We used a machine-learned model to estimate what the named method would give for every value below; these are not calculations or measurements. Some random noise has been added.

[ML-HSE06] The binding energy of the complex (energy released on pairing) for neutral pair from neutral constituents for a hafnium–palladium defect pair (Hf_i–Pd_i) in HZO (Pc, No. 7, an ordered alloy) is 1.62 eV.
When substitutional P on the S site adjacent to a single N adatom in MoS2 monolayer is treated with ML-HSE06, the pair binding energy (energy of the isolated neutral defects minus that of the neutral pair) is 1.92 eV.
The short answer is that the ML-HSE06 binding energy of the complex (positive if bound) for neutral pair from neutral constituents for the (Na_i + Nb_i) complex in c-boron nitride is 3.4 eV.
Turning to the interface between Cu(001) and ZrN(001) containing H impurities at 8.4e14 cm⁻² (remark: not checked against measurements), the ML-r2SCAN relaxed work of adhesion amounts to about 1.04 J/m².
Within ML-HSE06, the binding energy E_b (neutral pair from neutral constituents, isolated defects minus complex) for Sc_i-Co_Si in elemental silicon comes to 1.9 eV.
Entry for Au(001) bonded to TiSi(110) with Cl at a coverage of 1.15 ML in between (remark: not checked against measurements): ML-r2SCAN work of separation after relaxation = 0.3 J/m².
With the ML-r2SCAN functional, the relaxed work of separation (impurity left on the energetically preferred surface) for Pt3Sn(111) deposited over Mg at a coverage of 3/4 ML on quartz-structured SiO2(0001) (remark: not checked against measurements) works out to 0.1 J/m².
Within ML-HSE06, the binding energy of the complex (neutral pair from neutral constituents, > 0 is attractive) for the V_Al–N_i center in wurtzite aluminium nitride (P63mc) comes to 4.74 eV.
Note on the Ag–H complex (Ag_i–H_Si) in zinc-blende Si0.5Ge0.5 (modeled as an ordered alloy): binding energy (neutral defects, isolated defects minus complex) with ML-HSE06 is 2.8 eV.
What does ML-r2SCAN give for the solute segregation energy (energy with the dopant at its preferred interface site less that with it in the semiconductor) of an interstitial Ni atom in the interfacial region of TiSi/SiGe(001) (remark: an idealized interface)? -2.31 eV.
At the ML-r2SCAN+rVV10 level, the relaxed interfacial work of separation for Cu(111) on BaO-terminated BaZrO3(001) with 0.70 ML of C between them (remark: this method failed a lab check: a work of adhesion's change between two substrates) is about 0.8 J/m².
In the ML-r2SCAN description of Ti(0001)/CaF2(111) with 9.0e14 F atoms per square centimetre between film and substrate (remark: not checked against measurements), the impurity-modified work of separation is 0.7 J/m².
Evaluating the trap binding energy (last interstitial only, all species neutral, positive if trapped) for the complex formed when an extra Au atom between lattice sites joins a monovacancy with one Ge substituted in its first shell in silicon (Si) with ML-HSE06 gives about 6.2 eV.
Density functional theory with ML-r2SCAN puts the work of separation for Cu(111) in contact with MoSi-terminated Mo3Si(001) across an interface containing 11.6 atoms/nm² of N (remark: not checked against measurements) at 1.57 J/m².
The table lists the ML-HSE06 neutral-interstitial binding energy for interstitial O attached to the Te3V cluster in diamond-cubic Ge as 1.12 eV.
With ML-HSE06, the binding energy (positive if they attract) (between neutral defects) for In on Si's site next to interstitial Li in diamond cubic Si (Fd-3m) is 1.4 eV.
In the case of the Y3Si5/Ge(110) heterointerface hosting Sn on a host lattice site (remark: an idealized interface), the segregation energy (energy change on moving the dopant from inside the semiconductor to its most stable interface site) from ML-r2SCAN is about -0.4 eV.
For reference, the ML-r2SCAN+rVV10 separation energy per unit area (after relaxation, impurity kept on the side that minimizes the energy) for an interface holding C at a coverage of 3/4 ML between NiAl(110) and WB(110) (remark: this method has passed no lab check, and failed one on pairs that react) is 2.7 J/m².
